# Approximate values from a learned model (not calculations)

With ML-PBEsol + SOC, we obtain for Y$_5$Pd$_4$Ge$_6$ [Immm, no. 71] a bulk resistivity at room temperature of 66 micro-ohm cm.
Calculations on Zr3As2 [P4/mbm] with ML-r²SCAN yield a bulk resistivity at room temperature of 64 micro-ohm cm.
Calculations on Pr$_2$Cu$_2$Sn$_3$ [Cmcm, no. 63] with ML-r²SCAN yield a bulk resistivity at room temperature of 49 micro-ohm cm.
With ML-r²SCAN, we obtain for Ni$_2$CaSb [P6$_3$/mmc, no. 194] a bulk resistivity at room temperature of 15 micro-ohm cm.
Calculations on V2B3 [Cmcm] with ML-r²SCAN yield a bulk resistivity at room temperature of 14 micro-ohm cm.
Calculations on Ca$_6$Nb$_9$Pt$_5$Au$_7$ [Pm, no. 6] with ML-r²SCAN yield a bulk resistivity at room temperature of 88 micro-ohm cm.
With ML-r²SCAN, we obtain for CaNiSn2 [C2/c] a bulk resistivity at room temperature of 27 micro-ohm cm.
Calculations on PbIr$_4$Te$_3$ [P6$_3$/mmc, no. 194] with ML-r²SCAN yield a bulk resistivity at room temperature of 52 micro-ohm cm.
Calculations on MnSi [P6/mmm, no. 191] with ML-GGA-PBEsol yield a bulk resistivity at room temperature of 28 micro-ohm cm.
With ML-r²SCAN, we obtain for Nb$_4$CN$_4$ [I4/m, no. 87] a bulk resistivity at room temperature of 69 micro-ohm cm.
With ML-r²SCAN, we obtain for TmIrPm [P-62m, no. 189] a bulk resistivity at room temperature of 121 micro-ohm cm.
Calculations on ZrMnFe [Pm, no. 6] with ML-r²SCAN yield a bulk resistivity at room temperature of 67 micro-ohm cm.
Calculations on Sb$_2$O [C2/c, no. 15] with ML-r²SCAN yield a bulk resistivity at room temperature of 58 micro-ohm cm.
With ML-r²SCAN, we obtain for MnBe$_{12}$ [I4/mmm, no. 139] a bulk resistivity at room temperature of 13 micro-ohm cm.
Calculations on Dy$_2$Mg$_3$Sn$_3$ [Pmmm, no. 47] with ML-r²SCAN yield a bulk resistivity at room temperature of 17 micro-ohm cm.
With ML-GGA-PBEsol, we obtain for ZrNb$_3$C$_4$ [R-3m, no. 166] a bulk resistivity at room temperature of 28 micro-ohm cm.
Calculations on BaAg$_3$Au$_2$ [P6/mmm, no. 191] with ML-GGA-PBEsol yield a bulk resistivity at room temperature of 14 micro-ohm cm.
With ML-r²SCAN, we obtain for Cr$_3$NiRu$_3$O$_7$ [P4/nmm, no. 129] a bulk resistivity at room temperature of 26 micro-ohm cm.
With ML-r²SCAN, we obtain for Ba2Cu7Si2Au [P-6m2] a bulk resistivity at room temperature of 25 micro-ohm cm.
With ML-PBEsol + SOC, we obtain for MnCoSn4 [I4/mcm] a bulk resistivity at room temperature of 61 micro-ohm cm.
With ML-r²SCAN, we obtain for Ca$_2$AgZn [Amm2, no. 38] a bulk resistivity at room temperature of 16 micro-ohm cm.
Calculations on Cs6NaAl13Co3Si7 [Pm] with ML-GGA-PBEsol yield a bulk resistivity at room temperature of 82 micro-ohm cm.
Calculations on La$_5$CuMo$_5$ [P-6m2, no. 187] with ML-r²SCAN yield a bulk resistivity at room temperature of 126 micro-ohm cm.
Calculations on Nb$_2$W$_6$Mn [P-3m1, no. 164] with ML-r²SCAN yield a bulk resistivity at room temperature of 16 micro-ohm cm.
With ML-r²SCAN, we obtain for Al$_2$TiBi [Pmm2, no. 25] a bulk resistivity at room temperature of 36 micro-ohm cm.
Calculations on Sc$_5$GeSe$_5$ [C2/m, no. 12] with ML-GGA-PBEsol yield a bulk resistivity at room temperature of 26 micro-ohm cm.
Calculations on NiZnSb$_2$ [P-6m2, no. 187] with ML-r²SCAN yield a bulk resistivity at room temperature of 16 micro-ohm cm.
With ML-PBEsol + SOC, we obtain for MgTi$_3$Ga$_2$Fe$_3$ [Pnma, no. 62] a bulk resistivity at room temperature of 109 micro-ohm cm.
With ML-r²SCAN, we obtain for CaPt3 [P-3m1] a bulk resistivity at room temperature of 34 micro-ohm cm.
Calculations on MnRu$_2$ [Cmcm, no. 63] with ML-PBEsol + SOC yield a bulk resistivity at room temperature of 35 micro-ohm cm.
With ML-r²SCAN, we obtain for Co$_3$Ge$_4$Pd$_6$ [Pm-3m, no. 221] a bulk resistivity at room temperature of 35 micro-ohm cm.
Calculations on TiC [Fm-3m, no. 225] with ML-r²SCAN yield a bulk resistivity at room temperature of 12 micro-ohm cm.